Estimated by a model fitted to DFT

Compound	Method	Remark	Work of separation (WoS) [J/m2]
orthorhombic FeAl<sub>6</sub>(111)/cubic Ag(111)	estimated r²SCAN+rVV10	-	2.09
orthorhombic ZnSiN<sub>2</sub>(100)/rhombohedral AgScO<sub>2</sub>(01-12)	estimated r²SCAN+rVV10	-	1.73
orthorhombic V<sub>2</sub>MoO<sub>8</sub>(010)/cubic GaSb(110)	estimated r²SCAN+rVV10	-	0.7
Fm-3m HoS(100) on I-42m Ag2ZnSnS4(001)	estimated r²SCAN+rVV10	this method failed a lab check: work of separation	1.27
4H SiC(11-20)/rhombohedral MgTiO<sub>3</sub>(01-12)	estimated r²SCAN+rVV10	-	2.96
P-3m1 Zr5Te6(10-11) on Fm-3m PbF2(110)	estimated r²SCAN+rVV10	this method failed a lab check: work of separation	0.63
cubic BN(110)/cubic Cu<sub>2</sub>O(110)	estimated r²SCAN+rVV10	-	1.36
I4/mmm Gd2BiO2(001) on I-4 Cu2ZnSnS4(001)	estimated r²SCAN+rVV10	this method failed a lab check: work of separation	3.04